ordered Cd0.5Zn0.5Se (#122), In dopant on a Cd site (In(Cd)) by ML-r2SCAN+rVV10 with HSE06 band edges (remark: further charges may be stable) => (1+/0) defect level above the top of the valence band 1.89 eV
amorphous Hf50Fe24Mg14La12 oxide by ML-r2SCAN+rVV10 (remark: a learned potential made the glass) => Young's modulus E 121 GPa
Au2SrSb2 (#11) by ML-r²SCAN => enthalpy of formation -0.58 eV per atom
FrLi7Mg7ZnP8 (P-1), at 300 K by ML-r²SCAN => isotopically pure κ_ph 1.85 W m⁻¹ K⁻¹
RuLuB4 (#55) by ML-r²SCAN => bulk elastic modulus 241 GPa
PaVTeMoO10 (P21/m) by ML-r2SCAN+rVV10 => enthalpy of formation -2.41 eV per atom
BiScO3/SrTi0.5Sn0.5O3 heterojunction on KTa0.25Sb0.75O3(001) by an ML model of a dielectric-dependent hybrid+SOC (remark: this method failed a lab check) => valence band offset E_v(BiScO3) − E_v(SrSn0.5Ti0.5O3) 1.18 eV
PbI2 monolayer supported on NiTe2 by ML-r2SCAN+rVV10 => energy per unit area to separate the interface into unrelaxed slabs 0.20 J/m^2